These calculated values have been blurred a little, so none is exact.

The predicted migration barrier in all three dimensions for Sc-vacancy-assisted migration of Sc-site Ti in bixbyite scandium sesquioxide (Ia$\bar{3}$, No. 206, charge state -2), using approximate HSE06, is about 2.67 eV.
Our approximate HSE06+SOC estimate of the conduction band offset E$_{c}$(Al$_{0.375}$Ga$_{0.625}$As$_{0.375}$Sb$_{0.625}$) − E$_{c}$(ZnS$_{0.1875}$Se$_{0.3125}$Te$_{0.5}$) for the ZnS$_{0.1875}$Se$_{0.3125}$Te$_{0.5}$/Al$_{0.375}$Ga$_{0.625}$As$_{0.375}$Sb$_{0.625}$ interface (substrate: InAs$_{0.3125}$P$_{0.6875}$(110)) (remark: this method failed a lab check: barrier for electrons) is about 0.0 eV.
Note that the approximate r2SCAN with HSE06 band edges barrier height Φ$_{Bn}$ for the interface between RhGa and Ge(001) (remark: this method failed its lab check) is about 0.7 eV.
The approximate r²SCAN value of the E$_{seg}$ per defect for a (10$\bar{1}$4) GB in Ru with S inserted in interstice 1 is about -2.87 eV.
In approximate HSE06, the metastable charge-state transition level (1+/0) under the CBM associated with the (Zr$_\text{Si}$–Na$_\text{i}$) defect complex in alpha-quartz silicon(IV) oxide is about 1.0 eV.
For a system consisting of the point defect v$_\text{Zr}$ in ZrSiO$_{4}$ (zirconium(IV) silicate) (I4$_{1}$/amd, No. 141) (remark: v_Zr(-4) may not be converged), the approximate HSE06 metastable charge-state transition level (3-/4-) under the CBM is 4.96 eV.
The table lists the approximate r2SCAN+rVV10 with HSE06 band edges conduction band offset E$_{c}$(SnO) − E$_{c}$(Sb$_{2}$AsS$_{2}$) for P4/nmm SnO(001) on C2/m Sb2AsS2(20-1) as 0.05 eV.
Approximate r²SCAN puts the formation energy ΔE$_{f}$ per vacancy for Ag-vacancy-assisted migration of Ag-site Pd in Ag (metallic silver) at about 0.6 eV.
Evaluating the valence band offset E$_{v}$(Gd$_{3}$BiO$_{3}$) − E$_{v}$(SiO$_{2}$) for C2/m Gd3BiO3(001) on I-42d SiO2(110) (remark: 4f levels left out) with approximate r2SCAN+rVV10 with HSE06 band edges gives 6.4 eV.
The predicted migration barrier in all three dimensions for migration of the Hf interstitial in GaSb (gallium(III) antimonide) (charge state +1, unpaired electrons: 3) (remark: If the spin changes on the way, to 1 unpaired electrons, the barrier in r2SCAN could be as low as 1.19 eV), using approximate HSE06, is about 2.03 eV.
In approximate r²SCAN, the E$_{seg}$,min associated with Ir in Ni at 900 K is -0.3 eV.
Estimated E$_{seg}$ per defect for the Σ5(310) grain boundary of Mo doped interstitially with O at site 1 (approximate r2SCAN (VASP, on a learned potential's structure, cutoff ev: 450, mesh ang: 32, semicore: True)): about -1.9 eV.
At the approximate HSE06 level, the energy for As-site substitution in the GaAs interior with respect to the main interfacial site for C in place of As at the interface of AlAs on GaAs(001) (1.56×10¹⁴ per cm²) is about 0.45 eV.
Applied to the interface of AgSbO3 with Ca0.5Pb0.5Sn0.5Ti0.5O3 on a (001) BiAl0.75Sc0.25O3 substrate, approximate dielectric-dependent hybrid+SOC gives the valence band offset E$_{v}$(AgSbO$_{3}$) − E$_{v}$(Ca$_{0.5}$Pb$_{0.5}$Sn$_{0.5}$Ti$_{0.5}$O$_{3}$) as about -0.65 eV.
The entry for In in place of Al or Ga at the interface of Al0.25Ga0.75N on GaN(0001) (2.85×10¹⁴ per cm²) records the approximate HSE06 impurity transfer energy from bulk GaN to bulk Al$_{0.25}$Ga$_{0.75}$N as about 0.00 eV.
Approximate r2SCAN+rVV10 with HSE06 band edges | Pnma SrY2O4(001) on Pna21 CdP2(010) | valence band offset E$_{v}$(SrY$_{2}$O$_{4}$) − E$_{v}$(CdP$_{2}$) | about -1.9 eV
